Cd2SeTe(110) contacted by TiIr by ML-r2SCAN meta-GGA => interfacial energy 0.7 J m⁻²
Sb(0001)/ThO2(110) interface by ML-r2SCAN+rVV10 (remark: this method failed a lab check) => work of interfacial separation per unit area 0.4 J m⁻²
two-layer CoSeS3 by ML-r2SCAN+rVV10 (remark: this method failed a lab check) => separation work 0.39 J m⁻²
Be32NiTe32 in R3m, (11-20)-oriented surface by ML-r2SCAN+rVV10 => ionization potential 5.0 eV
C2Fe2GaMg in P63/mmc, neutral Ga vacancy (V_Ga), under gallium-rich conditions by ML-r2SCAN meta-GGA => formation enthalpy 1.6 eV
GaHoPd in P-62m, (10-10)-oriented surface by ML-r2SCAN meta-GGA => surface energy 1.5 J m⁻²
FePd12Zr3 in P4/mmm, (201)-oriented surface by ML-r2SCAN meta-GGA => O adsorption energy (r2SCAN) -0.7 eV
Co(10-10) contact to PdSe2 monolayer by ML-r2SCAN+rVV10 with HSE06 band edges (remark: this method failed a lab check) => n-type barrier height 1.1 eV
GeIrNb in F-43m by ML-DFT-LDA => shear modulus 86 GPa
Ra8HfTi7O24 in I4mm, (110) surface by ML-r2SCAN meta-GGA => ionization potential 5.8 eV
TiO2(110) [P42/mnm] covered by PtSe2(0001) [P-3m1] by ML-r2SCAN+rVV10 (remark: this method failed a lab check) => interface separation energy 0.3 J m⁻²
CaS4Tm2 in P2/m, (111)-oriented surface by ML-r2SCAN meta-GGA => surface energy 0.6 J m⁻²
ThOS(001) [P4/nmm]/Cu3VS4(110) [P-43m] junction by ML-r2SCAN+rVV10 with HSE06 band edges => VBO (ThOS − Cu3VS4) -1.2 eV
Ga3Ir4Mg in I4/mmm by ML-r2SCAN meta-GGA => estimated E_gap 0.0 eV
monolayer MoSSe (Se side down) on Mo(111) by ML-r2SCAN+rVV10 => unrelaxed work of separation W_sep 1.6 J m⁻²
largely disordered Ca3Nb–a-Al2O3 interface, interfacial oxygen 2 nm⁻² by ML-r2SCAN meta-GGA (remark: a learned potential made the glass; this method failed a lab check) => effective workfunction Φ_eff 3.2 eV
InAl3As4 in P-43m, Mo on As's site by an ML model of the study of a defect (r2SCAN, against HSE06's band edges, with one trapped carrier's self-interaction removed) (remark: further charges may be stable) => defect formation enthalpy at mid-gap E_F under the growth conditions most favourable to the defect 3.3 eV
Ga0.75In0.25N/In0.0625Al0.3125Ga0.625N heterojunction on In0.1875Al0.8125N(10−10) by ML-HSE06 + spin-orbit coupling (remark: this method failed a lab check) => CBO (In0.0625Al0.3125Ga0.625N − In0.25Ga0.75N) 0.8 eV
NaSbSe3 in Pnma, Se on Sb's site by ML-HSE06 hybrid DFT (remark: further charges may be stable) => ε(0/-) − E_v 0.6 eV
Ti3Cr2As2Si in R-3m by ML-r2SCAN meta-GGA => formation energy -0.7 eV atom⁻¹
In0.6875Ga0.3125As0.875Sb0.125/In0.8125Ga0.1875As0.0625P0.9375 heterojunction on GaSb(001) by ML-HSE06 + spin-orbit coupling (remark: this method failed a lab check) => VBO (In0.6875Ga0.3125As0.875Sb0.125 − In0.8125Ga0.1875As0.0625P0.9375) 0.3 eV
Be3Ir–a-ZrO2 interface by ML-r2SCAN meta-GGA (remark: a learned potential made the glass) => unrelaxed work of separation 3.7 J m⁻²
amorphous Ge17Ga8Te75 by ML-r2SCAN+D3 (remark: a learned potential made the glass) => formation energy per atom (ΔE_f) 0.0 eV atom⁻¹
MgPt5Ag2 in I4/mmm by ML-r2SCAN meta-GGA => Drude plasma energy ħΩ_p 4.5 eV
Au(100) [Fm-3m]/Sr3Ti2O7(001) [I4/mmm] stack by ML-r2SCAN+rVV10 with HSE06 band edges (remark: this method failed a lab check) => n-type barrier height 1.6 eV
amorphous Si0.48Hf0.34Ta0.18Ox by ML-r2SCAN+rVV10 (remark: a learned potential made the glass) => formation energy per atom (E_form) -3.2 eV atom⁻¹
Ca16O48WZr15 in P-1 by ML-r2SCAN meta-GGA => formation energy -3.5 eV atom⁻¹
In0.25Al0.75N/Al0.75Ga0.25N on GaN(0001) by ML-HSE06 + spin-orbit coupling (remark: this method failed a lab check) => VBO (In0.25Al0.75N − Al0.75Ga0.25N) 0.2 eV
CoSe3Y4 in P2/c by ML-r2SCAN meta-GGA => estimated E_gap 0.0 eV
La2Te4Zn in Pnma by ML-r2SCAN+rVV10 => formation energy -1.4 eV atom⁻¹
AuSn(0001) [P63/mmc]/SrTiN2(001) [P4/nmm] stack by ML-r2SCAN+rVV10 with HSE06 band edges (remark: this method failed a lab check) => n-type barrier height 0.6 eV
CsNaS3 in C2/c, (11-2)-oriented surface by ML-r2SCAN+rVV10 => surface energy 0.3 J m⁻²